Learned estimates of DFT results for materials that may not exist.

Calculations on VSb2O6 (P-31m) with ML-r2SCAN+U+rVV10 yield a shear modulus of 76 GPa. Calculations on Zn3Nd3La4Al6O24 (R-3c) with ML-r2SCAN yield an energy of formation of -3.15 eV per atom. Calculations on amorphous B78Si22 at 2.350 g/cm³ with ML-r2SCAN+rVV10 (remark: a learned potential made the glass) yield a formation energy of 0.27 eV/atom. With ML-r2SCAN, we obtain for ZrVRh (P4/nmm) a predicted band gap of 0.00 eV.